Estimated by a model fitted to DFT

At the surrogate r2SCAN+rVV10 level, a film of C2/c Pd5B2(100) on P63/mmc Hf(0001) shows a separation work of 4.52 J/m^2.

According to surrogate r2SCAN+rVV10, a film of I41/amd SrCu2O2(100) on Pca21 Bi2MoO6(120) has a separation work of 1.27 J/m^2.

At the surrogate r2SCAN+rVV10 level, P6222 TaGe2(0001) on F-43m ErNiSb(110) (remark: this method failed a lab check: work of separation) shows a separation work of 2.51 J/m^2.

According to surrogate r2SCAN+rVV10, a film of Fm-3m NdSe(100) on R-3 Ba2BiSbO6(11-20) (remark: this method failed a lab check: work of separation) has a separation work of 1.88 J/m^2.

At the surrogate r2SCAN+rVV10 level, a film of Pnma BaCu2S2(101) on P-6m2 InSe(0001) shows a separation work of 0.27 J/m^2.

At the surrogate r2SCAN+rVV10 level, a film of Pm-3m Ni3Si(100) on P63/mmc Er(10-10) shows a separation work of 4.07 J/m^2.

At the surrogate r2SCAN+rVV10 level, NiAl(110) on a TiAl-terminated Ti3AlN(111) substrate (remark: this method has passed no lab check, and failed one on pairs that react) shows an ideal work of separation (W_sep) of 3.74 J/m^2.

At the surrogate r2SCAN+rVV10 level, a film of Pm-3m TmIn3(110) on Fm-3m La(111) shows a separation work of 2.18 J/m^2.

At the surrogate r2SCAN+rVV10 level, a film of P6/mmm YbSi2(11-20) on Pm-3m FeNi3(110) shows a separation work of 3.99 J/m^2.

At the surrogate r2SCAN+rVV10 level, a film of P6/mmm YCo5(10-10) on P-62m Pt2Ge(11-21) shows a separation work of 3.37 J/m^2.

According to surrogate r2SCAN+rVV10, Nb(110) on YSi(111) (CrB structure) (remark: this method has passed no lab check, and failed one on pairs that react) has an ideal work of separation (W_sep) of 2.91 J/m^2.

At the surrogate r2SCAN+rVV10 level, a film of Immm Na2PtO2(011) on P42/mnm GeO2(110) shows a separation work of 0.95 J/m^2.

According to surrogate r2SCAN+rVV10, a film of R-3m GeSb2Te4(0001) on I41/amd TiO2(101) has a separation work of 0.26 J/m^2.

At the surrogate r2SCAN+rVV10 level, a film of P21/c MoO2(100) on R-3c Zr3O(0001) shows a separation work of 3.83 J/m^2.

At the surrogate r2SCAN+rVV10 level, a film of Fm-3m ThO2(111) on P42/mnm ZnSb2O6(101) shows a separation work of 1.09 J/m^2.

At the surrogate r2SCAN+rVV10 level, a film of Pm-3m NiAl(110) on Cmcm HfGe2(010) shows a separation work of 2.79 J/m^2.